Surrogate-model predictions

When tetragonal Ta2Ni(101) on top of body-centered tetragonal indium(110) is calculated with surrogate r2SCAN+rVV10, the work of separation is 3.32 J m⁻².

We ran surrogate r2SCAN+rVV10 on Pm-3m ThRh3(111) on I-4 Ti3Ge(101) and found that its work of separation is 4.07 J m⁻².

When tetragonal Ba4Sb2O(001) on top of orthorhombic bismuth metasilicate (100) is calculated with surrogate r2SCAN+rVV10, the work of separation is 1.46 J m⁻².

When Fd-3m HfMo2(111) on P6222 NbSi2(0001) is calculated with surrogate r2SCAN+rVV10, the work of separation is 5.08 J m⁻².

When hexagonal magnesium(10-10) on top of cubic Laves phase HfMo2(100) is calculated with surrogate r2SCAN+rVV10, the work of separation is 2.84 J m⁻².

We ran surrogate r2SCAN+rVV10 on TiSi2-type RuAl2(001) on top of cubic strontium titanate (110) and found that its work of separation is 1.34 J m⁻².

We ran surrogate r2SCAN+rVV10 on cubic PdCu3(110) on top of cubic MgPd(110) and found that its work of separation is 2.97 J m⁻².

When Pm-3m LaCd(111) on I41/amd YSi2(001) is calculated with surrogate r2SCAN+rVV10, the work of separation is 2.06 J m⁻².

We ran surrogate r2SCAN+rVV10 on cubic PtSn2(111) on top of cubic Pd13Te3(111) and found that its work of separation is 2.64 J m⁻².

When rhombohedral Bi3Se4(0001) on top of α-W(110) is calculated with surrogate r2SCAN+rVV10, the work of separation is 2.21 J m⁻².

When Pnnm Pd2B(110) on Pa-3 MgTe2(100) is calculated with surrogate r2SCAN+rVV10 (remark: this method failed a lab check: work of separation), the work of separation is 1.18 J m⁻².

When monoclinic CuAl(11-2) on top of hexagonal Ba4Ta2O9(10-10) is calculated with surrogate r2SCAN+rVV10 (remark: this method failed a lab check: work of separation), the work of separation is 0.95 J m⁻².

When hexagonal nickel nitride (10-11) on top of fcc palladium(100) is calculated with surrogate r2SCAN+rVV10, the work of separation is 3.75 J m⁻².

We ran surrogate r2SCAN+rVV10 on fcc gold(100) on top of orthorhombic nickel monosilicide (111) and found that its work of separation is 2.77 J m⁻².

When Pm-3m Po(100) on Pm-3m SrMg(110) is calculated with surrogate r2SCAN+rVV10, the work of separation is 1.46 J m⁻².

When WC-type molybdenum phosphide (0001) on top of hexagonal Pd2Ge(11-21) is calculated with surrogate r2SCAN+rVV10, the work of separation is 3.82 J m⁻².

We ran surrogate r2SCAN+rVV10 on NaCl-type thorium monoselenide (100) on top of fcc actinium(110) and found that its work of separation is 0.96 J m⁻².

We ran surrogate r2SCAN+rVV10 on tetragonal tungsten disilicide (001) on top of rutile iridium oxide (110) and found that its work of separation is 4.37 J m⁻².

When hcp lutetium(0001) on top of orthorhombic IrGe(001) is calculated with surrogate r2SCAN+rVV10, the work of separation is 4.51 J m⁻².

We ran surrogate r2SCAN+rVV10 on tetragonal PaAs2(001) on top of rhombohedral AgScO2(01-12) (remark: this method failed a lab check: work of separation) and found that its work of separation is 1.48 J m⁻².

We ran surrogate r2SCAN+rVV10 on Fm-3m ThSe(100) on Fm-3m Yb(100) and found that its work of separation is 1.05 J m⁻².

We ran surrogate r2SCAN+rVV10 on cubic aluminum arsenide (100) on top of cubic calcium fluoride (110) and found that its work of separation is 1.18 J m⁻².

We ran surrogate r2SCAN+rVV10 on monoclinic bismuth oxide (010) on top of orthorhombic magnesium heptaboride (011) and found that its work of separation is 1.82 J m⁻².

We ran surrogate r2SCAN+rVV10 on Pnma Cr3C2(001) on Aem2 Ta3S2(010) and found that its work of separation is 1.75 J m⁻².

We ran surrogate r2SCAN+rVV10 on C40 tantalum digermanide (0001) on top of tetragonal BaNb4O6(001) and found that its work of separation is 1.62 J m⁻².

When hcp lutetium(10-11) on top of orthorhombic platinum silicide (100) is calculated with surrogate r2SCAN+rVV10, the work of separation is 4.11 J m⁻².

When tetragonal Ta2Ni(110) on top of tetragonal scandium phosphate (110) is calculated with surrogate r2SCAN+rVV10 (remark: this method failed a lab check: work of separation), the work of separation is 1.67 J m⁻².

When L21 Co2MnSn(110) on top of NaCl-type neodymium monotelluride (100) is calculated with surrogate r2SCAN+rVV10, the work of separation is 1.76 J m⁻².

When β-W(111) on top of tetragonal Nb4N5(100) is calculated with surrogate r2SCAN+rVV10, the work of separation is 4.39 J m⁻².

We ran surrogate r2SCAN+rVV10 on tungsten dioxide (111) covered by thallium(0001) (remark: this method has passed no lab check, and failed one on pairs that react) and found that its work of separation is 0.75 J m⁻².

When Pm-3n Mo3Ge(100) on P42/mnm Bi2MgO6(100) is calculated with surrogate r2SCAN+rVV10 (remark: this method failed a lab check: work of separation), the work of separation is 5.14 J m⁻².

When Fm-3m MgO(100) on Fm-3m BaSe(100) is calculated with surrogate r2SCAN+rVV10, the work of separation is 0.42 J m⁻².